{"compound": "Si0.7Na0.19Al0.11O1.66 glass", "method": "ML-r2SCAN", "remark": "a learned potential made the glass", "zero-frequency dielectric constant": 5.0}
{"compound": "Ge0.64Al0.21Te0.15O1.895 glass", "method": "ML-r2SCAN", "remark": "a learned potential made the glass", "zero-frequency dielectric constant": 8}
{"compound": "amorphous Zn72Ge22Ta6 oxide", "method": "ML-r2SCAN", "remark": "a learned potential made the glass", "zero-frequency dielectric constant": 12}
{"compound": "amorphous Al54Si46 oxynitride with 41% N", "method": "ML-r2SCAN", "remark": "a learned potential made the glass", "zero-frequency dielectric constant": 8}
{"compound": "Ga0.59Zn0.41O1.295 glass", "method": "ML-r2SCAN", "remark": "a learned potential made the glass", "zero-frequency dielectric constant": 12}
{"compound": "In0.21Ge0.13Se0.66 glass", "method": "ML-r2SCAN", "remark": "a learned potential made the glass", "zero-frequency dielectric constant": 14}
{"compound": "amorphous Ta51B44La5 oxide", "method": "ML-r2SCAN", "remark": "a learned potential made the glass", "zero-frequency dielectric constant": 12}
{"compound": "Nb0.44Hf0.42La0.11Si0.03O2.165 glass", "method": "ML-r2SCAN", "remark": "a learned potential made the glass", "zero-frequency dielectric constant": 20}